## W$_{2}$Cr (space group I4/mcm)
ML-r2SCAN meta-GGA results
remark: without LO-TO splitting
highest zone-center phonon: 338 cm-1

## CaMgV6O16 (space group P1)
ML-r2SCAN+U results
remark: without LO-TO splitting
highest zone-center phonon: 1008 cm-1

## LaDyAl$_{2}$O$_{6}$ (space group Pmn2$_{1}$)
ML-r2SCAN meta-GGA results
remark: without LO-TO splitting
highest zone-center phonon: 754 cm-1

## Cr$_{3}$Am(BO$_{3}$)$_{4}$ (space group C2)
ML-r2SCAN+U results
remark: without LO-TO splitting
highest zone-center phonon: 1331 cm-1

## Dy(H$_{2}$PO$_{2}$)$_{3}$ (space group C2/m)
ML-HSE06 hybrid DFT results
remark: without LO-TO splitting
highest zone-center phonon: 2588 cm-1

## ZnVS$_{3}$ (space group Pnna)
ML-r2SCAN meta-GGA results
remark: without LO-TO splitting
highest zone-center phonon: 414 cm-1

## BiPuAsO$_{6}$ (space group C2)
ML-r2SCAN meta-GGA results
remark: without LO-TO splitting
highest zone-center phonon: 700 cm-1

## RaSi$_{7}$P$_{10}$ (space group Pc)
ML-r2SCAN meta-GGA results
remark: without LO-TO splitting
highest zone-center phonon: 541 cm-1